Estimates, from a fitted model

# ML-estimated highest Raman-active frequency [cm⁻¹]
lanthanum gallium nitride (La3GaN), 330
Ni3O8Sb2, 750
Bi4SiTe3, 230
cerium holmium sulfide (CeHoS3), 310
SrGaGeH, 1100
Ge3LiRe2, 380
neodymium lutetium oxide (NdLuO3), 620
mercury scandium selenide (HgSc2Se4), 280
H6Hf6Mn3O22Zr2, 1600
Nb1.99Ta0.01S2O11, 1200
BaC2K2O6, 1400
hafnium manganese nitride (HfMnN2), 610
B4In3O12Y, 1300
NbPdO4, 810
Sc0.98V0.02N0.85O0.12, 540
LaPdO2 (R-3m), 590
K2NaYF6, 500
CrGeS3 (R-3, #148), 440
TlCo5S8 (C2/m), 420
AgGaS4Si, 520
Nd0.28FeGeBi0.72IrO6, 760
intermetallic Li2Cd, 340
beryllium vanadium oxide (BeV2O6), 1100
Cs2Pd0.7Pt0.3Cl6, 350